Estimates from a network trained on simulations (not simulated directly):

Y4C3 (space group I-43d) was studied in ML-DFT-r2SCAN, where its predicted band gap equals 0.78 eV.
Within ML-r2SCAN+rVV10, Bi6GeTe10 (space group R-3m) is found to have a predicted band gap of 0.75 eV.
Within ML-DFT-r2SCAN, Mg2Fe2RuPt2Rh (space group F-43m) is found to have a predicted band gap of 0.00 eV.
Within ML-DFT-r2SCAN, Sc2Si3Ag (space group P63/mmc) is found to have a predicted band gap of 0.00 eV.
LiPbCl3 (space group Cmm2) was studied in ML-r2SCAN+rVV10, where its predicted band gap equals 4.02 eV.
Within ML-DFT-r2SCAN, La4Rh2Ag (space group Cc) is found to have a predicted band gap of 0.00 eV.
Hf6VIr5 (space group Cmmm) was studied in ML-DFT-r2SCAN, where its predicted band gap equals 0.00 eV.
AlZnInBiPd8 (space group P21/m) was studied in ML-r2SCAN+rVV10, where its predicted band gap equals 0.00 eV.
Within ML-r2SCAN+rVV10, Rb4LiSc2CuBi4 (space group I222) is found to have a predicted band gap of 0.91 eV.
Within ML-DFT-r2SCAN, YMg14Ta (space group Amm2) is found to have a predicted band gap of 0.00 eV.
Within ML-DFT-r2SCAN, CoSi9 (space group P-3) is found to have a predicted band gap of 0.00 eV.
Within ML-r2SCAN+rVV10, LaBi7S12 (space group P21/m) is found to have a predicted band gap of 1.46 eV.